Formula, Theory, Remark, Predicted band gap energy by the Tauc method [eV]
amorphous Ga80Pb20 oxide, ML-r²SCAN with HSE06's shift, a learned potential made the glass; this method failed a lab check, 3.4
non-crystalline As₃Sb₅Te₉₂, ML-r²SCAN with HSE06's shift, a learned potential made the glass; this method failed a lab check, 0.5
non-crystalline 60.2MgO·13.6Al₂O₃·26.1SiO₂, ML-r²SCAN with HSE06's shift, a learned potential made the glass; this method failed a lab check, 5.3
amorphous Sb45Se34Te21, ML-r²SCAN with HSE06's shift, a learned potential made the glass; this method failed a lab check, 0.9
amorphous La39Zr33Hf28 oxide, ML-r²SCAN with HSE06's shift, a learned potential made the glass; this method failed a lab check, 5.3
amorphous Si67Al33 oxynitride with 32% N, ML-r²SCAN with HSE06's shift, a learned potential made the glass; this method failed a lab check, 5.5
amorphous B87Hf13 oxide, ML-r²SCAN with HSE06's shift, a learned potential made the glass; this method failed a lab check, 6.8
non-crystalline In₂₅Te₄₃Se₃₂, ML-r²SCAN with HSE06's shift, a learned potential made the glass; this method failed a lab check, 0.8
amorphous Zn81Zr10B9 oxide, ML-r²SCAN with HSE06's shift, a learned potential made the glass; this method failed a lab check, 2.9
amorphous La59Sr34B7 oxynitride with 5% N, ML-r²SCAN with HSE06's shift, a learned potential made the glass; this method failed a lab check, 3.5
non-crystalline 58.9SiO₂·35.8TiO₂·5.3Na₂O, ML-r²SCAN with HSE06's shift, a learned potential made the glass; this method failed a lab check, 4.6
non-crystalline 55Al₂O₃·29La₂O₃·16Ta₂O₅, ML-r²SCAN with HSE06's shift, a learned potential made the glass; this method failed a lab check, 5.4
non-crystalline 69.3SiO₂·15.7Al₂O₃·15Y₂O₃, ML-r²SCAN with HSE06's shift, a learned potential made the glass; this method failed a lab check, 6.5
non-crystalline 79Nb₂O₅·21Al₂O₃, ML-r²SCAN with HSE06's shift, a learned potential made the glass; this method failed a lab check, 4.2
amorphous Al60Si26B14 oxynitride with 21% N, ML-r²SCAN with HSE06's shift, a learned potential made the glass; this method failed a lab check, 5.5
non-crystalline Ge₁₅As₈Se₇₇, ML-r²SCAN with HSE06's shift, a learned potential made the glass; this method failed a lab check, 1.7